Surrogate-model predictions

W migration by the interstitial mechanism in C (Fd-3m) (diamond-cubic, charge +1) was studied in ML-estimated r²SCAN, where its migration barrier equals 3.22 eV.